Estimates from a network trained on simulations

Task: estimate the ML-r²SCAN result for a (11$\bar{2}$0) slab of Ca$_4$ZnS$_5$ (R3m).
Answer: IP 5.00 eV

Task: estimate the ML-r²SCAN result for Ca$_2$Mg$_3$CdNiS$_7$ (P1) (temperature: 300).
Answer: isotopically pure average lattice thermal conductivity at 300 K (r2SCAN, BTE) 1.87 W/(m·K)

Q: What does ML-r²SCANh give for Ti$_4$ZnSn$_3$N$_8$ (I$\bar{4}$2d) (remark: without LO-TO splitting)?
A: The highest Γ-point phonon frequency is 744 cm-1.

Q: What does ML-r²SCAN+rVV10 give for Sr$_2$TaClF$_8$ (I$\bar{4}$m2)?
A: The hole mass is 8.1 m0.

Q: What does ML-r²SCAN give for amorphous SiO2/HfO2 with an oxide layer of 75% Tb and 25% Nb (remark: a learned potential made the glass; this method failed a lab check; the HfO2 is largely crystalline)?
A: The threshold voltage shift is -0.285 V.

Q: What does ML-r²SCAN+rVV10 give for Tl$_3$BaCdTa$_3$O$_{14}$ (P$\bar{4}$m2)?
A: The formation energy from the elements is -2.26 eV per atom.

Q: What does ML-HSE give for a (111) slab of K$_2$ZnV$_2$O$_7$ (P$\bar{4}$2$_1$m) (from the bulk band edges)?
A: The IP is 7.23 eV.

Task: estimate the ML-r²SCAN+rVV10 with HSE06 band edges result for P4/mmm TiAl(001) on Fm-3m Na2O(111) (remark: this method failed a lab check).
Answer: Schottky barrier Φ$_n$ 2.34 eV